Estimated by a model fitted to DFT

## monoclinic ZrO2, substitutional S on the O site in the first coordination shell of a single Co interstitial
surrogate HSE06 results
complex binding energy, S_O(0) + Co_i(-1) → S_O–Co_i(-1): 0.53 eV

## tetragonal rutile SnO2, P on Sn's site next to interstitial N
surrogate HSE06 results
binding energy (positive if they attract) (P_Sn(+1) + N_i(-1) → P_Sn–N_i(0)): 1.46 eV

## monoclinic HfO2, first-neighbour pair formed by Ta on the Hf sublattice and Mn at an interstitial site
ML-estimated HSE06 results
binding energy (positive if they attract) (Fermi level at mid-gap): -0.01 eV

## bulk 2H-WSe2, N_Se-Cu_i complex
ML-predicted HSE06 results
binding energy evaluated at the conduction band's bottom: 0.73 eV

## hafnon, HfSiO4, Sr atom occupying a Hf site paired with a F_i interstitial
estimated HSE06 results
binding energy associated with Sr_Hf(0) + F_i(0) → Sr_Hf–F_i(0): 1.55 eV

## α-Al2O3, Fe_Al-H_i pair
ML-HSE06 results
binding energy (positive if they attract) (Fe_Al(-1) + H_i(+1) → Fe_Al–H_i(0)): 1.23 eV

## wurtzite ZnO (P63mc), V_O-Ni_i complex
ML-estimated HSE06 results
neutral-state association energy: 0.53 eV

## β-Ga2O3 (C2/m), nearest-neighbour pair of a single Nb atom replacing Ga and Al occupying one Ga site
ML-estimated HSE06 results
binding energy (attraction positive) for Al_Ga(0) + Nb_Ga(+1) → Al_Ga–Nb_Ga(+1): 0.02 eV

## bixbyite In2O3, Mg on In's site next to interstitial O
ML-estimated HSE06 results
fixed-charge binding energy for Mg_In(0) + O_i(+2) → Mg_In–O_i(+2): 1.16 eV

## α-quartz SiO2, substitutional F on the O site next to I occupying one O site
ML-predicted HSE06 results
binding energy (positive if they attract) (Fermi level at the conduction band's bottom): 1.23 eV

## Cu2O (Pn-3m), sodium at a copper site next to an extra, interstitial potassium atom
ML-estimated HSE06 results
binding energy with the Fermi level at mid-gap: 0.12 eV

## germanium, P on Ge's site next to interstitial Li
ML-predicted HSE06 results
charge-neutral pair binding energy: 0.02 eV

## zinc-blende GaP (F-43m), F_P-F_i complex
estimated HSE06 results
energy gain upon F_P(+2) + F_i(-1) → F_P–F_i(+1): 2.54 eV

## α-quartz GeO2, Cl on O's site next to Li on Ge's site
estimated HSE06 results
binding energy (positive if they attract) (Fermi level at the host's own trapped hole's level): 1.39 eV

## hexagonal La2O3, complex of the P-on-O substitution and Cu at a site normally held by La at nearest-neighbour separation
ML-estimated HSE06 results
binding energy (positive if they attract) (Cu_La(-2) + P_O(+5) → Cu_La–P_O(+3)): 3.84 eV

## diamond cubic Si (Fd-3m), N at an interstitial site immediately neighbouring substitutional Pd on the Si site
ML-estimated HSE06 results
binding energy associated with Pd_Si(0) + N_i(+1) → Pd_Si–N_i(+1): 1.28 eV

## wurtzite GaN (P63mc), single Y atom replacing Ga next to Hf on the Ga sublattice
surrogate HSE06 results
pair binding energy at total charge +1: 0.07 eV

## cubic Sc2O3, B_Sc-N_O pair
surrogate HSE06 results
binding energy (Fermi level at mid-gap): 0.66 eV

## 4H-SiC, nearest-neighbour pair of As substituting for C and S at a site normally held by C
ML-estimated HSE06 results
binding energy for E_F pinned at the conduction band's bottom: -0.01 eV

## fluorite CaF2, complex of nitrogen on the fluorine site and yttrium replacing a calcium atom
ML-HSE06 results
binding energy (positive if they attract) (N_F(-1) + Y_Ca(+1) → N_F–Y_Ca(0)): 1 eV

## wurtzite AlN, N on the Al site next to an extra, interstitial Be atom
estimated HSE06 results
binding energy (positive if they attract) (N_Al(-1) + Be_i(+2) → N_Al–Be_i(+1)): 3.8 eV

## diamond (C), Cu_i interstitial beside Sn on the C site
estimated HSE06 results
charge-conserving binding energy for Sn_C(0) + Cu_i(+1) → Sn_C–Cu_i(+1): 0.01 eV

## β-Si3N4, Li_Si-H_i complex
ML-predicted HSE06 results
binding energy (Fermi level at the conduction band's bottom): -1.09 eV

## CuAu-I ordered InGaAs2, vacancy left by a missing Ga atom adjacent to substitutional Hf on the Ga site, an ordered alloy
surrogate HSE06 results
binding energy for all-neutral constituents: 1.13 eV